Estimates for ideal, clean interfaces

1. P63/m Nb3Se4(10-10) on Pm-3n Nb3Pt(100): ML-predicted r2SCAN+rVV10 W$_{sep}$ 2.2 J m⁻²
2. NiTe$_{2}$(0001)/TmAu(110): ML-predicted r2SCAN+rVV10 W$_{sep}$ 1.7 J m⁻²
3. CuTe(001)/K$_{2}$Se(111): ML-predicted r2SCAN+rVV10 (remark: this method failed a lab check: work of separation) W$_{sep}$ 0.2 J m⁻²
4. Fm-3m Pt(111) on P6/mmm YbSi2(10-11): ML-predicted r2SCAN+rVV10 W$_{sep}$ 4.1 J m⁻²